Surrogate-model predictions

- monoclinic HfO2, interstitial N atoms carrying total charge +1: ML-HSE06 migration barrier 2.47 eV
- Al2O3 (space group R-3c), Se hopping via vacancies, corundum, on O's site, paired with a vacancy of O, charge 0: ML-predicted r2SCAN energy barrier for diffusion (excluding formation) 4.97 eV
- Si (space group Fd-3m), vanadium migration by the vacancy mechanism, diamond-cubic, on Si's site, paired with a vacancy of Si, charge 0: surrogate r2SCAN migration barrier 1.85 eV
- 4H-SiC, Si at a C site beside a Mg atom occupying a Si site: ML-predicted HSE06 (remark: shallow levels aren't counted) transition level above valence band (+3/+2) 0.17 eV